Properties predicted by machine learning (not calculations)

* Er2Te2Se (P-3m1), (01-11) surface: ML-r²SCAN (remark: 4f levels left out) valence band maximum below the vacuum level 5.3 eV
* Ca2ZnAs2 (Cmc2_1), (100) surface: ML-r²SCAN valence band maximum below the vacuum level 4.1 eV
* Ca4FeTaO8 (P2_1/c), (100) surface: ML-r2SCAN+U valence band maximum below the vacuum level 4.4 eV
* NaBa2CuO4 (P4/mmm), (102) surface: ML-r²SCAN valence band maximum below the vacuum level 3.8 eV
* TiC3O8 (Cmmm), (010) surface: ML-r²SCAN valence band maximum below the vacuum level 8.1 eV
* MgSbO2Cl (Cmcm), (130) surface: ML-r2SCAN+rVV10 valence band maximum below the vacuum level 5.9 eV
* SrY2Ge3O10 (P-1), (010) surface: ML-r2SCAN+rVV10 valence band maximum below the vacuum level 6.4 eV
* TaPO4 (P21/m), (100) surface: ML-r2SCAN+rVV10 valence band maximum below the vacuum level 6.0 eV
* RbTlO2 (R-3m), (01-12) surface: ML-r²SCAN valence band maximum below the vacuum level 4.1 eV
* BaScAgS3 (C2/m), (100) surface: ML-r²SCAN valence band maximum below the vacuum level 4.6 eV
* InIF2 (C2/m), (40-1) surface: ML-r2SCAN+rVV10 valence band maximum below the vacuum level 6.8 eV
* K2Hg3Ga2S2Cl6 (P-1), (10-1) surface: ML-r²SCAN valence band maximum below the vacuum level 6.0 eV
* KLaP2Se6 (P2_1/c), (010) surface: ML-r2SCAN+rVV10 valence band maximum below the vacuum level 5.6 eV
* Cs3AgMo2O8 (R-3m), (0001) surface: ML-r²SCAN valence band maximum below the vacuum level 4.5 eV
* CsPbI3 (Pnma), (101) surface: ML-r2SCAN+rVV10 valence band maximum below the vacuum level 6.0 eV
* Ca3MoO6 (P2_1/c), (011) surface: ML-r²SCAN valence band maximum below the vacuum level 4.7 eV